# Predictions of a model fitted to DFT for real and hypothetical materials (not simulated directly)

Crystal, Space group, Theory, Estimated least direct gap [eV]
AcCoH6, R-3m, ML-HSE06, 3.8